Rough figures, taken from calculations and perturbed at random

| compound | space group | system | functional | remark | result |
|---|---|---|---|---|---|
| zinc blende ZnS | F-43m, cubic | Vac<sub>S</sub>-mediated O<sub>S</sub> diffusion, q = +2 | approximate DFT-r2SCAN | - | migration barrier (in all three dimensions) 1.87 eV |
| rutile GeO<sub>2</sub> | P4<sub>2</sub>/mnm, tetragonal | interstitial lithium diffusion, q = +1 | approximate DFT-HSE06 | - | migration barrier (along [0 0 1]) 0.46 eV |
| Ga2O3 | C2/m | Ti migration by the interstitial mechanism, β-phase, charge +2 | approximate DFT-r2SCAN | In r2SCAN a form with the displaced host atom further from the guest, or the host further rearranged, lies up to 0.2 eV below the lowest compact form; In r2SCAN, at the highest saddle, a mostly filled level lies 0.21 eV above the host's conduction edge, so with that method's gap the defect may not hold this charge there; The program warned of excitonic_instability at the lowest form or on the highest hop, so an electronic state may not be the lowest; At the highest saddle the closed shell isn't the lowest electronic state | migration barrier (along [0 0 1]) 0.91 eV |
| zinc blende ZnTe | F-43m, cubic | interstitial tin diffusion, q = +2 | approximate DFT-r2SCAN | - | migration barrier (in all three dimensions) 1.3 eV |
| fcc Ni | Fm-3m, cubic | Vac<sub>Ni</sub>-mediated Al<sub>Ni</sub> diffusion | approximate DFT-r2SCAN | - | migration barrier (in all three dimensions) 1.13 eV |
| bulk 2H-WSe<sub>2</sub> | P6<sub>3</sub>/mmc, hexagonal | interstitial vanadium diffusion, q = +2, unpaired electrons: 3 | approximate DFT-r2SCAN | r2SCAN's barrier changed by -0.15 eV from the smaller supercell to the larger, so it may not be converged in the cell's size; In r2SCAN, at the lowest form or the saddle, the supercell's whole layers have slid past each other by 0.3 Å, which one atom in a real crystal can't cause, so the real barrier may differ | migration barrier (within the (0 0 1) plane) 1.48 eV |
| diamond-cubic C | Fd-3m, cubic | interstitial zinc diffusion, q = 0 | approximate DFT-r2SCAN | At the lowest form the closed shell isn't the lowest electronic state; In r2SCAN, at the lowest form, the triplet lies only -0.04 eV from the closed shell before it relaxes, and no path was calculated in it | migration barrier (along [1 0 -1]) 1.95 eV |
| bulk 2H-MoS<sub>2</sub> | P6<sub>3</sub>/mmc, hexagonal | interstitial germanium diffusion, q = +2 | approximate DFT-HSE06 | r2SCAN's barrier changed by -0.16 eV from the smaller supercell to the larger, so it may not be converged in the cell's size | migration barrier (within the (0 0 1) plane) 1.78 eV |